At the ML-HSE06+D3 level, NaGa2AgTe4 in No. 1 shows an estimated band gap of 1.86 eV.